Within ML-r2SCAN shifted to the HSE06 gap, In3Ti3CaNO10 in P2/m is found to have an estimated excess of the optical onset over the energy gap of 0.336 eV. Co2Sr3TeO9 in C2 was studied in ML-r2SCAN+U shifted to the HSE06 gap, where its estimated excess of the optical onset over the energy gap equals 0.176 eV.